Crystal	Space group	Method	ρ·λ [×10⁻¹⁶ Ω m²]
Zn3TaSr2Ge4	P63/mmc	ML-r2SCAN meta-GGA	32
SnZnTi6	Pm-3	ML-r2SCAN meta-GGA	20